Predictions of a model fitted to DFT (not first-principles results):

ML-r2SCAN with HSE06 band edges predicts that CuAl/silicon(100) (remark: this method failed a lab check) has an electron barrier of 0.5 eV.
ML-r2SCAN+rVV10 predicts that cadmium sulfide (11-20) (P6_3mc)/lanthanum copper oxysulfide (001) (P4/nmm) (remark: this method failed a lab check) has a work of separation of 0.9 J/m².
ML-HSE06 with spin–orbit coupling predicts that Al0.6875Ga0.3125Sb/In0.5625Ga0.4375As on a (001) GaSb substrate (remark: this method failed a lab check) has a hole barrier from the first layer into the second of 0.1 eV.
ML-r2SCAN+rVV10 predicts that the (10-14) surface of Pt-Ag-Cd compound Pt2AgCd in R-3m, rhombohedral has a surface energy of 1.5 J/m2.
ML-r2SCAN meta-GGA predicts that the (100) CaZrFe4Sn2C surface in Pnnm, orthorhombic has a work function of 3.8 eV.
ML-r2SCAN meta-GGA gives neptunium sulfide (NpS2) in Fm-3m, cubic a mean electron mass of 5 m_e.
ML-r2SCAN meta-GGA predicts that the Ca-Zn-Sn compound Ca6Zn2Sn in Cmcm, orthorhombic has a predicted band gap of 0.0 eV.
ML-HSE06 hybrid DFT gives Sm2C2Se in C2/m (remark: 4f levels left out) a predicted band gap of 0.0 eV.
ML-r2SCAN with HSE06 band edges predicts that a cerium-on-sulfur antisite defect in cerium thorium sulfide (Ce2ThS5) in Pnma, orthorhombic (remark: further charges may be stable) has a transition level above valence band (+1/0) of 1.6 eV.
an ML model of a dielectric-dependent hybrid with spin–orbit coupling gives sodium antimonate/BiGa0.25Sc0.75O3 on a (001) LaGaO3 substrate (remark: this method failed a lab check) an electron barrier from the first layer into the second of 1.8 eV.
ML-r2SCAN with HSE06 band edges gives a substitutional scandium impurity at the cobalt site in CoGeS in Pbca, orthorhombic (remark: further charges may be stable) a transition level above valence band (0/-1) of 0.8 eV.
ML-HSE06 hybrid DFT gives CsDyZnSe3 in Cmcm an electronic permittivity of 4.9.